# Approximate values from a learned model for materials that may not exist (not first-principles results)

Compound, Space group, Method, Estimated electronic band gap [eV]
AgPt(SO4)2, C2/m, ML-HSE06, 2.27